Calculated results with some random noise added

| Crystal | Symmetry | Case | Theory | +3/+2 ionization level above the VBM [eV] |
|---|---|---|---|---|
| HfO2 | Pca21 | N substituting for O | approximate HSE06 | 1.96 |